Please note that all values here are machine-learned estimates of the indicated method's results, not actual calculations or measurements. Some random noise has been added.

For a substitutional C atom placed at the Nb5Si3-on-SiGe (001) interface (remark: an idealized interface), we find the estimated r2SCAN segregation energy (energy change on moving the dopant from inside the semiconductor to its most stable interface site) to be about -1.80 eV.
The estimated r2SCAN interface segregation energy (lowest-energy interface site minus semiconductor bulk site) for Mo3Ge (A15) on Si (001) with substitutional Zn on the Si site at the interface (remark: an idealized interface) is -1.58 eV.
The value we adopt for the estimated r2SCAN segregation energy (minimum dopant energy over interface sites minus its energy within the semiconductor) of an extra B atom between lattice sites at the interface between Ga and Si (001) (remark: an idealized interface) is about -3.68 eV.
With the estimated r2SCAN functional, the relaxed interfacial work of separation for an overlayer of Au (001) on LiYF4 (112) (scheelite structure) with 11.4 B atoms per square nanometre at the buried interface (remark: not checked against measurements) works out to about 0.2 J/m².
The estimated r2SCAN value of the work of separation after relaxation for the Cu (111)/MoSi-terminated Mo3Si (001) (A15 structure) boundary decorated with N impurities at 1.2e15 cm⁻² (remark: not checked against measurements) is 1.49 J/m².
[estimated HSE06] The total association energy (energy released when the vacancy and all dopants come together, all species neutral) for a vacancy decorated with two B and one Sn on adjacent substitutional sites in diamond-cubic Ge is about 0.6 eV.
This section concerns C-terminated W2C (110) (ζ-Fe2N structure) coated with Mo (110), with 1.0e15 P atoms per square centimetre at the boundary (remark: this method has passed no lab check, and failed one on pairs that react), whose relaxed separation energy per unit area in estimated r2SCAN+rVV10 is about 1.8 J/m².
According to estimated r2SCAN, the solute segregation energy (energy with the dopant at its preferred interface site less that with it in the semiconductor) for B occupying one Si site at the interface of Si (110) with an overlayer of SrSi (remark: an idealized interface) equals about -0.5 eV.
For the pair binding energy for neutral pair from neutral constituents (isolated defects minus complex) for the Bi(Ge)–Pt(Ge) complex in zinc-blende SiGe (No. 216, compositionally ordered alloy), the estimated HSE06 value is 1.0 eV.
Property: relaxed work of separation; system: the W (110)/B-terminated ScB2 (11-21) (aluminium diboride structure) junction incorporating an amount of C equivalent to 0.17 ML (remark: this method has passed no lab check, and failed one on pairs that react); estimated r2SCAN+rVV10 value: 4.9 J/m².
